Machine-learning estimates, not calculations

Compound	Method	Remark	Result
Ca(001)/ε-TaN-type TaN(11−20) interface	surrogate r2SCAN+rVV10	this method has passed no lab check, and failed one on pairs that react	ideal work of separation (W_sep) 2.2 J m-2
Ni5Ge3(100) [C2]/ZrSiO4(100) [I4_1/amd] interface	surrogate r2SCAN+rVV10	this method failed a lab check: work of separation	separation work 1.05 J m-2
YSe(100) [Fm-3m]/SiGe(110) [F-43m] interface	surrogate r2SCAN+rVV10	this method failed a lab check: work of separation	separation work 1.79 J m-2
P6/mmm YCu5(10-10) on P42/n Nb3Si(100)	surrogate r2SCAN+rVV10	-	separation work 3.23 J m-2
Pm-3m PrMg(110) on I4/mcm Cr5B3(001)	surrogate r2SCAN+rVV10	-	separation work 3.29 J m-2
P4/mmm BaNb4O6(001) on Cmcm SnSe(010)	surrogate r2SCAN+rVV10	this method failed a lab check: work of separation	separation work 1.07 J m-2
TiSi2(001) [Cmcm]/BaTe2(112) [I4/mcm] interface	surrogate r2SCAN+rVV10	this method failed a lab check: work of separation	separation work 0.98 J m-2
Fm-3m Pt(100) on Fm-3m CeO2(110)	surrogate r2SCAN+rVV10	this method failed a lab check: work of separation	separation work 1.72 J m-2
NbB(111) [Cmcm]/ZrN(100) [Fm-3m] interface	surrogate r2SCAN+rVV10	-	separation work 2.84 J m-2
Pb(001)/α-cristobalite-type SiO2(001) interface	surrogate r2SCAN+rVV10	this method failed a lab check: a work of adhesion's change between two substrates	ideal work of separation (W_sep) 0.8 J m-2
Ti5Se4(100) [I4/m]/YCu5(11-21) [P6/mmm] interface	surrogate r2SCAN+rVV10	-	separation work 1.27 J m-2
CuAu(101)/N-terminated tungsten carbide-type TaN(10−12) interface	surrogate r2SCAN+rVV10	this method has passed no lab check, and failed one on pairs that react	ideal work of separation (W_sep) 1.52 J m-2
MgAg(110) [Pm-3m]/Si2N2O(100) [Cmc2_1] interface	surrogate r2SCAN+rVV10	this method failed a lab check: work of separation	separation work 2.73 J m-2
ScPdSb(110) [F-43m]/LiO(10-12) [P6_3/mmc] interface	surrogate r2SCAN+rVV10	-	separation work 3.64 J m-2
Rh(111) [Fm-3m]/YGe(001) [Cmcm] interface	surrogate r2SCAN+rVV10	-	separation work 3.39 J m-2
CaGa2As2(10-14) [R-3m]/BaSb2O6(11-20) [P-31m] interface	surrogate r2SCAN+rVV10	-	separation work 1.1 J m-2
Bi4Se3(0001) [R-3m]/NiSi2(110) [Fm-3m] interface	surrogate r2SCAN+rVV10	-	separation work 0.67 J m-2
La(001) on Ti-ended Ti2AlN(0001) (211 MAX structure)	surrogate r2SCAN+rVV10	this method has passed no lab check, and failed one on pairs that react	ideal work of separation (W_sep) 2.66 J m-2
TaC(100) [Fm-3m]/Nb3Si2(100) [P4/mbm] interface	surrogate r2SCAN+rVV10	-	separation work 3.12 J m-2
Pd7Se4(110) [P2_12_12]/WS2(0001) [P6_3/mmc] interface	surrogate r2SCAN+rVV10	this method failed a lab check: work of separation	separation work 0.65 J m-2
InS(010) [Pnnm]/In6S7(100) [P2_1/m] interface	surrogate r2SCAN+rVV10	-	separation work 0.92 J m-2
SrY2O4(001) [Pnma]/MnF2(110) [P4_2/mnm] interface	surrogate r2SCAN+rVV10	-	separation work 1.15 J m-2
Ge(110) [Fd-3m]/LaCuOS(102) [P4/nmm] interface	surrogate r2SCAN+rVV10	-	separation work 1.12 J m-2
P42/mnm Ti2N(110) on Fm-3m AcH2(111)	surrogate r2SCAN+rVV10	-	separation work 1.93 J m-2
ZrW2(110) [Fd-3m]/Ni3B(011) [Pnma] interface	surrogate r2SCAN+rVV10	-	separation work 6.35 J m-2
P4/mbm KAlF4(001) on I4/mmm Rb2CaH4(001)	surrogate r2SCAN+rVV10	-	separation work 0.25 J m-2
AlGaN2(010) [Pmc2_1] [wurtzite (10-10)]/Sr2Ge(100) [Pnma] interface	surrogate r2SCAN+rVV10	-	separation work 1.54 J m-2
W(110) [Im-3m]/La2O2Te(103) [I4/mmm] interface	surrogate r2SCAN+rVV10	this method failed a lab check: work of separation	separation work 1.53 J m-2
NiAl(110) [Pm-3m]/KF(100) [Fm-3m] interface	surrogate r2SCAN+rVV10	this method failed a lab check: work of separation	separation work 0.4 J m-2
Al(111) [Fm-3m]/BN(111)B [F-43m] interface	surrogate r2SCAN+rVV10	this method failed a lab check: work of separation	separation work 3.13 J m-2
Mo(111) [Im-3m]/Nb3Au(111) [Pm-3n] interface	surrogate r2SCAN+rVV10	-	separation work 5.6 J m-2
Pm-3m VRh3(100) on Fd-3m Si(100)	surrogate r2SCAN+rVV10	this method failed a lab check: work of separation	separation work 5.4 J m-2